ML estimates for possibly hypothetical materials (not calculations)

We ran ML-DD-RSH-CAM with r²SCAN's spin-orbit coupling on BaCuMgInSe4 [I-4] and found that its estimated bandgap energy is 2.0 eV.
We ran ML-G0W0 with spin-orbit coupling on Sr2In2HfTa2O12 [Pc] and found that its estimated bandgap energy is 5.6 eV.
We ran ML-HSEsol on KAlSeO [Cc, #9] and found that its estimated bandgap energy is 4.1 eV.
When CuSbF5 [P-1, #2] is calculated with an ML model of an optimally tuned hybrid with spin-orbit coupling, the estimated bandgap energy is 5.6 eV.
We ran ML-HSE06 on Bi2B3F3 [I4/mcm, #140] and found that its estimated bandgap energy is 1.2 eV.
We ran ML-HSE06 on BaMg2Ag2Pt2F20 [C2/c, #15] and found that its estimated bandgap energy is 1.9 eV.
We ran ML-HSE06 on LaHf24Ru2PtN16 [Cmcm, #63] and found that its estimated bandgap energy is 0.0 eV.
We ran ML-HSE06 on (H3O)NO3 [C2, #5] and found that its estimated bandgap energy is 5.6 eV.
When KGaSiPbO5 [Pm-3m, #221] is calculated with ML-DD-RSH-CAM with spin-orbit coupling, the estimated bandgap energy is 5.4 eV.
When Cs4LaYF10 [Cm, #8] is calculated with ML-HSE06, the estimated bandgap energy is 8.0 eV.
We ran ML-HSE06 on CsSbO3 [R-3, #148] and found that its estimated bandgap energy is 4.5 eV.
When Tl4Nb2S11 [P-1, #2] is calculated with ML-DD-RSH-CAM with spin-orbit coupling, the estimated bandgap energy is 2.1 eV.